Properties predicted by machine learning for real and hypothetical materials (not calculations)

| compound | space group | case | theory | remark | result |
|---|---|---|---|---|---|
| Sn(101)–single-layer GeS interface | - | - | ML-r²SCAN+rVV10 | - | work of adhesion W_adh for rigid separation 0.46 J/m2 |
| TiAl(101) deposited on fluorite-type PbF2(111) | - | - | ML-r²SCAN+rVV10 with HSE06 band edges | - | n-type Schottky barrier 1.94 eV |
| amorphous P57La30Si13 | - | - | ML-r²SCAN | a learned potential made the glass | dens. 4.95 g/cc |
| Sb in Pd at 750 K | - | - | ML-r²SCAN | - | GB segregation free energy -0.35 eV |
| ReAsO2F8 | P21/c | - | ML-HSE06 | - | estimated electronic band gap 5.47 eV |
| Cd(0001) deposited on rock salt-type VC(110) | - | - | ML-r²SCAN+rVV10 | this method failed a lab check | separation work 2.09 J/m2 |
| non-crystalline 21.2Al2O3-40SiO2-38.8WO3 (mol%) | - | - | ML-r²SCAN with HSE06's shift | a learned potential made the glass; this method failed a lab check | estimated Tauc-plot optical bandgap 4.49 eV |
| AgAlO2 | R-3m | Ag vacancy | ML-r²SCAN with HSE06 band edges | further charges may be stable | (0/-) level relative to the valence band maximum 0.11 eV |
| a-Po2Pr2O7 on GaN | - | - | ML-r²SCAN with hybrid band edges | a learned potential made the glass; this method failed a lab check; 4f levels left out | ΔEc (Po2Pr2O7 relative to GaN) 0.75 eV |
| C6H15BrN3NaO3 | P31c | - | ML-r²SCAN and r²SCAN+rVV10 | - | electronic part of the relative permittivity (εel) 2.53 |
| amorphous Ge39Lu19As18Te24 | - | - | ML-r²SCAN+rVV10 | a learned potential made the glass | formation energy per atom -0.36 eV per atom |
| Mo(111)–single-layer GeS interface | - | - | ML-r²SCAN+rVV10 | - | work of adhesion W_adh for rigid separation 4.55 J/m2 |
| Ca3Y4Si3B2N12 | Pc | - | an ML model of a calculation of effective masses (r²SCAN on HSE06's structure, without spin-orbit coupling) | - | average hole effective mass 1.99 m0 |
| Sr14Ca2Te7Se8S | P-4m2 | - | ML-HSE06, on the structure from r²SCAN+rVV10 | - | HSE06 electronic dielectric constant 4.97 |
| AgAlSi2O6 | C2/c | point defect Si_i | ML-HSE06 | further charges may be stable | (+/0) level relative to the valence band maximum 2.82 eV |
| La2Y6Mg4Sc3In10 | Pm | - | ML-r²SCAN | - | plasma energy ħω_p 1.98 eV |